| compound | functional | remark | static dielectric constant |
|---|---|---|---|
| amorphous Ge42Si36Ba22 oxide | ML-r2SCAN meta-GGA | a learned potential made the glass | 7.8 |
| a-Al–Ca–Si–Ta–O (23 at.% Al, 7.4 at.% Ca, 4.7 at.% Si, 3.9 at.% Ta and 61 at.% O) | ML-r2SCAN meta-GGA | a learned potential made the glass | 9.4 |